ML-DFT-r2SCAN predicts that Y6Co2Ni3Ir32 (P2/m) has an electron-phonon resistivity at 300 K of 68 uOhm cm.

ML-DFT-r2SCAN gives a neutral N vacancy in Sn4Ge7B9As8N13 (P2/c) (N-rich) an energy of formation of 6.87 eV.